ML-r²SCAN gives amorphous La48Hf36Zr16 oxide (remark: a learned potential made the glass) a static dielectric constant ε0 of 23. ML-r²SCAN and r²SCAN+rVV10 predicts that Sn2O(C4O4)·H2O (C2/m, no. 12) has a static εr of 12. ML-RPBE predicts that the (110) facet of Co1 Sn1 (Pm-3m, no. 221) has an E_ads of CO (RPBE) of -1.4 eV. ML-r²SCAN+rVV10 predicts that Mo2 O3 Se1 (P3m1, no. 156) has a B0 of 90 GPa. ML-GGA-PBEsol predicts that C2 Hf9 Mn1 N8 (Cmmm, no. 65) has a B0 of 271 GPa. ML-r²SCAN predicts that As6 Ru1 Sc2 Si3 Y2 (Pbam, no. 55) has a modulus of rigidity of 62 GPa. ML-r²SCAN+rVV10 gives YNi2(111) covered by NbGa3(001) (remark: this method failed a lab check) a work of separation of 3.5 J/m2. ML-r²SCAN gives Pt2 Zn1 Zr2 (Immm, no. 71) a formation energy from the elements of -0.9 eV atom⁻¹. ML-r²SCAN+rVV10 gives monolayer BiOI on Ni(111) an unrelaxed separation energy per unit area of 0.7 J/m2. ML-r²SCAN gives the (110) surface of Mg3Sn4Mo3W2 (I4/mmm) a surface energy per unit area of 1.2 J/m2. ML-r²SCAN gives Co1 Ga4 Ni2 Se1 (R-3m, no. 166) a predicted electronic band gap of 0.0 eV. ML-r²SCAN gives Cd1 Ru1 Y4 (F-43m, no. 216) an intraband plasma frequency of 1.3 eV.